Surrogate-model predictions

Q: What does surrogate HSE06 give for Si-site Mn neighboring Si-site Sn in 4H-CSi?
A: The pairing energy ((Mn_Si–Sn_Si)⁺¹ formed from Mn_Si⁺¹ + Sn_Si⁰, energy cost of separating the pair) is 0.08 eV.

Q: What does ML-estimated HSE06 give for Hf-site Cd neighboring Hf-site Li in m-HfO₂ (remark: shallow levels aren't counted)?
A: The (-5/-3) charge transition level above the VBM is 2.43 eV.